Rough figures, taken from calculations and perturbed at random

HfZrO4 [Pc], nearest-neighbor pair of a Ta_Hf substitution and Sc on the Hf site, an ordered alloy by approximate HSE06 (remark: some electrons of Sc_Hf–Ta_Hf(-5) may be the host's own; some electrons of Ta_Hf(-4) may be the host's own) -> binding energy with the Fermi level at the conduction band's bottom -0.46 eV
zincite (ZnO), nearest-neighbour configuration of one N atom in place of a host O atom and a vacancy left by a missing O atom by approximate HSE06 -> stabilization energy of the pair in N_O(0) + v_O(+2) → N_O–v_O(+2) -0.03 eV
bixbyite In2O3 [Ia-3], N substituting for O directly beside W occupying one In site by approximate HSE06 -> binding energy (positive if they attract) (between neutral defects) 2.19 eV
4H-SiC [P63mc], Cl on the C sublattice in the first coordination shell of substitutional Ti on the Si site by approximate HSE06 -> binding energy (positive if they attract) (between neutral defects) 1.21 eV
α-quartz SiO2 [P3221], B substituting for Si immediately neighbouring B occupying one Si site by approximate HSE06 (remark: the host may rearrange around B_Si–B_Si(0)) -> binding energy (positive if they attract) (between neutral defects) 1.62 eV
zinc-blende GaAs [F-43m], Si in place of one As atom beside an O atom occupying an As site by approximate HSE06 (remark: the host may rearrange around O_As–Si_As(-2)) -> ε(0/-2) measured down from the conduction band edge 0.63 eV
TiO2 [P42/mnm], Br migration by the interstitial mechanism, rutile, charge -1 by approximate HSE06 (remark: In r2SCAN another form that isn't compact lies up to 0.2 eV below the one that the barrier counts from; The lowest form's or the saddle's largest moves, in the smaller cell and then in HSE06, add up to over 0.8 Å, so HSE06's value is less sure) -> activation energy for migration (in all three dimensions) 1.16 eV
sinoite (Si2N2O), vacancy of O next to interstitial H by approximate HSE06 (remark: the atom fills the vacancy) -> neutral binding energy 1.45 eV
CaF2 [Fm-3m], Zn on interstitial sites [0], fluorite-type by approximate r2SCAN -> migration barrier (in all three dimensions) 1.4 eV
zinc-blende CdTe, nearest-neighbor pair of a hydrogen atom at an interstitial site and indium replacing a cadmium atom by approximate HSE06 -> E_B (neutral) 0.73 eV
monoclinic HfO2, first-neighbour pair formed by the Si_Hf substitutional defect and Mg on the Hf sublattice by approximate HSE06 (remark: some electrons of Mg_Hf–Si_Hf(-3) may be the host's own) -> -2/-3 ionization level above the VBM 5.14 eV
cubic Sc2O3, Mg_Sc-Zr_Sc pair by approximate HSE06 -> binding energy (positive if they attract) (between neutral defects) 4.35 eV
wurtzite GaN, Mn on the Ga sublattice directly beside one C atom in place of a host N atom by approximate HSE06 -> (-1/-2) level measured from the valence band maximum 2.85 eV
bulk hexagonal BN, nearest-neighbor pair of a C_B substitution and a C atom occupying a B site by approximate HSE06 -> binding energy (positive if they attract) (C_B(0) + C_B(+1) → C_B–C_B(+1)) 0.03 eV
Al2O3 [R-3c], K migration by the interstitial mechanism, corundum, charge +1 by approximate r2SCAN -> hopping barrier for long-range diffusion (within the (0 0 1) plane) 2.58 eV
ZrSiO4 [I41/amd], F(O) diffusing via V(O) carrying total charge +3, zircon-type by approximate r2SCAN (remark: The r2SCAN search in 324 sites also met a path whose top is at only about 2.3 eV) -> activation energy for migration (in all three dimensions) 3.52 eV